Estimated by a model fitted to DFT

formula, symmetry, system, method, migration barrier [eV]
AlAs, -, "diffusion of interstitial nitrogen, -2 charge state", surrogate r2SCAN meta-GGA, 1.53
rutile GeO2, "P42/mnm, No. 136", "diffusion of interstitial niobium, +3 charge state", ML-r2SCAN meta-GGA, 1.96
fluorite-type CoSi2, "Fm-3m, No. 225", migration of the Zr_Si–V_Si pair, surrogate r2SCAN meta-GGA, 2.1
zincblende SZn, "F-43m, No. 216", "migration of the Te_S–V_S pair, +2 charge state", ML-r2SCAN meta-GGA, 1.99